Surrogate-model predictions

Compound	Theory	Remark	Work of separation [J/m²]
P63mc Ru7B3(0001) on R-3m UO2F2(0001)	ML-r2SCAN+rVV10	this method failed a lab check: work of separation	1.19
ScAuSn(110)/SnTe(100)	ML-r2SCAN+rVV10	-	1.44
ScSb(100)/ZrSiO4(110)	ML-r2SCAN+rVV10	this method failed a lab check: work of separation	0.61
In(110)/RbH(110)	ML-r2SCAN+rVV10	this method failed a lab check: work of separation	0.69
V2C(110)/Fe3Al2Si4(010)	ML-r2SCAN+rVV10	-	4.83
TiRe(110)/Ru(0001)	ML-r2SCAN+rVV10	-	5.79
P63/mmc Re(10-11) on Pnma SrCaGe(100)	ML-r2SCAN+rVV10	this method failed a lab check: work of separation	1.5
WSi2(101)/Ti3InN(100)	ML-r2SCAN+rVV10	-	3.4
Na(110)/YB6(111)	ML-r2SCAN+rVV10	-	0.83
Pm-3m NdCd(100) on P63/mcm Ti5Si3(10-10)	ML-r2SCAN+rVV10	-	3.02
Bi2Ir2O7(111)/CuCl(111)A	ML-r2SCAN+rVV10	this method failed a lab check: work of separation	0.89
ScAl3C3(0001)/CaPdF6(01-12)	ML-r2SCAN+rVV10	-	4.14
Ni2Si(001)/c-BN(100)	ML-r2SCAN+rVV10	this method failed a lab check: work of separation	3.28
CoSi(111)/ZrS2(0001)	ML-r2SCAN+rVV10	this method failed a lab check: work of separation	1.81
K(110) on Pt-ended PtCoO2(0001) (delafossite structure)	ML-r2SCAN+rVV10	this method has passed no lab check, and failed one on pairs that react	1.79
P63/mmc Ru(0001) on I4/mcm Fe2B(211)	ML-r2SCAN+rVV10	-	4.79
P63/mmc C(0001) on P4/nmm NaMgAs(101)	ML-r2SCAN+rVV10	this method failed a lab check: work of separation	0.32
Li(110)/AlN(10-10)	ML-r2SCAN+rVV10	this method failed a lab check: work of separation	1.57
TiO2(101) (I41/amd)/CsAuCl3(112)	ML-r2SCAN+rVV10	-	0.29
TaAs(103)/Ta2C(0001)	ML-r2SCAN+rVV10	-	3.83
Er(10-10)/HfTe2(0001)	ML-r2SCAN+rVV10	-	1.72
Fm-3m CaTe(100) on Pnnm CaBr2(100)	ML-r2SCAN+rVV10	-	0.5
LaPd3(111)/Sc2C(10-10)	ML-r2SCAN+rVV10	-	2.37
Pm-3m FeCo(110) on P21/c MoO2(010)	ML-r2SCAN+rVV10	-	2.17
P63/mmc Mg(10-10) on Pm-3m ErMg(110)	ML-r2SCAN+rVV10	-	1.74
Tb(0001)/Mo5Si3(110)	ML-r2SCAN+rVV10	-	3.68
ScSb(100)/ZnIn2Te4(100)	ML-r2SCAN+rVV10	this method failed a lab check: work of separation	0.31
P63/mmc Ti(0001) on Cmce Ba2PdF6(111)	ML-r2SCAN+rVV10	this method failed a lab check: work of separation	0.99
NdZn(100)/SiO2(001) (I-42d)	ML-r2SCAN+rVV10	this method failed a lab check: work of separation	2.67
TiSi2(010) (Cmcm)/ScNbO4(010)	ML-r2SCAN+rVV10	this method failed a lab check: work of separation	2.13
TiSe(10-10)/Pd3B(010)	ML-r2SCAN+rVV10	-	1.93
R32 Ni3S2(10-11) on Pm-3m TbMg(110)	ML-r2SCAN+rVV10	-	2.66